{"compound": "C4H8P2O2Se", "space_group": "P-1, no. 2", "method": "ML-r2SCAN+rVV10", "energy separation between the two highest valence bands [eV]": 0.059}
{"compound": "As8H13NO5F", "space_group": "P212121", "method": "ML-r2SCAN+rVV10", "energy separation between the two highest valence bands [eV]": 0.003}
{"compound": "Ag3NbF8", "space_group": "C222, no. 21", "method": "ML-r2SCAN+rVV10", "energy separation between the two highest valence bands [eV]": 0.245}
{"compound": "BeSiO3", "space_group": "R-3, no. 148", "method": "ML-r2SCAN meta-GGA", "energy separation between the two highest valence bands [eV]": 0.006}
{"compound": "C7H16AgB11Cl4", "space_group": "P-1", "method": "ML-r2SCAN+rVV10", "energy separation between the two highest valence bands [eV]": 0.021}
{"compound": "BaPdTeO6", "space_group": "P312, no. 149", "method": "ML-r2SCAN meta-GGA", "energy separation between the two highest valence bands [eV]": 0.160}
{"compound": "Er3Zr3CdBr3O13", "space_group": "P42nm, no. 102", "method": "ML-r2SCAN meta-GGA", "energy separation between the two highest valence bands [eV]": 0.004}
{"compound": "RbDyO2", "space_group": "R-3m, no. 166", "method": "ML-r2SCAN meta-GGA", "energy separation between the two highest valence bands [eV]": 0.002}
{"compound": "AsOF3", "space_group": "P42/mnm, no. 136", "method": "ML-r2SCAN+rVV10", "energy separation between the two highest valence bands [eV]": 0.001}
{"compound": "Ca2MgIr6O12", "space_group": "R-3, no. 148", "method": "ML-r2SCAN meta-GGA", "energy separation between the two highest valence bands [eV]": 0.033}
{"compound": "LaYHfO5", "space_group": "P-62c, no. 190", "method": "ML-r2SCAN meta-GGA", "energy separation between the two highest valence bands [eV]": 0.106}
{"compound": "BaGe2", "space_group": "P21/c", "method": "ML-r2SCAN+rVV10", "energy separation between the two highest valence bands [eV]": 0.048}
{"compound": "C4H10BrSeSc", "space_group": "P-1, no. 2", "method": "ML-r2SCAN+rVV10", "energy separation between the two highest valence bands [eV]": 0.033}
{"compound": "BaGa2O3Te", "space_group": "Imm2, no. 44", "method": "ML-r2SCAN meta-GGA", "energy separation between the two highest valence bands [eV]": 0.329}
{"compound": "Cs3BSb2", "space_group": "Immm", "method": "ML-r2SCAN+rVV10", "energy separation between the two highest valence bands [eV]": 0.066}
{"compound": "MgAlH5", "space_group": "P21/c", "method": "ML-r2SCAN meta-GGA", "energy separation between the two highest valence bands [eV]": 0.061}
{"compound": "ordered Mg0.75Hg0.25Se", "space_group": "Pmn21, no. 31", "method": "ML-r2SCAN+rVV10", "energy separation between the two highest valence bands [eV]": 0.001}
{"compound": "Li2AgPO4", "space_group": "I-42m, no. 121", "method": "ML-r2SCAN meta-GGA", "energy separation between the two highest valence bands [eV]": 0.815}
{"compound": "Mg4P2IBr", "space_group": "I-42m, no. 121", "method": "ML-r2SCAN+rVV10", "energy separation between the two highest valence bands [eV]": 0.005}
{"compound": "BaCaMgSbAs", "space_group": "Cmc21, no. 36", "method": "ML-r2SCAN+rVV10", "energy separation between the two highest valence bands [eV]": 0.098}
{"compound": "Sb(SO3)F", "space_group": "Pnma, no. 62", "method": "ML-r2SCAN+rVV10", "energy separation between the two highest valence bands [eV]": 0.000}
{"compound": "C13H16BClO2", "space_group": "C2/c, no. 15", "method": "ML-r2SCAN+rVV10", "energy separation between the two highest valence bands [eV]": 0.003}
{"compound": "Sr2BN2F", "space_group": "Pnma", "method": "ML-r2SCAN meta-GGA", "energy separation between the two highest valence bands [eV]": 0.003}
{"compound": "CsK2Y3Br8Cl4", "space_group": "P21/c", "method": "ML-r2SCAN+rVV10", "energy separation between the two highest valence bands [eV]": 0.001}
{"compound": "BaSr6Eu2F24", "space_group": "P2/c, no. 13", "method": "ML-r2SCAN meta-GGA", "energy separation between the two highest valence bands [eV]": 0.000}
{"compound": "Hg3ZrSe2Cl6", "space_group": "P21/c, no. 14", "method": "ML-r2SCAN+rVV10", "energy separation between the two highest valence bands [eV]": 0.000}
{"compound": "C10H8Se2O2S2Sn", "space_group": "Imm2", "method": "ML-r2SCAN+rVV10", "energy separation between the two highest valence bands [eV]": 0.036}
{"compound": "ZrP2O6F2", "space_group": "P-3m1, no. 164", "method": "ML-r2SCAN+rVV10", "energy separation between the two highest valence bands [eV]": 0.360}
{"compound": "KNaMo2W2S6O4", "space_group": "P1", "method": "ML-r2SCAN+rVV10", "energy separation between the two highest valence bands [eV]": 0.295}
{"compound": "KAl3P6O20", "space_group": "Cm", "method": "ML-r2SCAN meta-GGA", "energy separation between the two highest valence bands [eV]": 0.035}
{"compound": "Y3Al3Zn13Te11S8", "space_group": "P-1, no. 2", "method": "ML-r2SCAN+rVV10", "energy separation between the two highest valence bands [eV]": 0.397}
{"compound": "Na2YSbS4", "space_group": "P2/m, no. 10", "method": "ML-r2SCAN+rVV10", "energy separation between the two highest valence bands [eV]": 1.157}